# Surrogate-model predictions for materials that may not exist

With ML-r2SCAN+rVV10, we obtain for the (11-21) face of hexagonal K2AlGaSn4 intermetallic (P6/mmm, hexagonal) a surface energy per unit area of 0.60 J m⁻².